Estimated by a model fitted to DFT

When N on O's site next to interstitial Ni in β-Ga2O3 (C2/m) is calculated with ML-estimated HSE06, the binding energy (positive if they attract) (Fermi level at the conduction band's bottom) is 0.36 eV.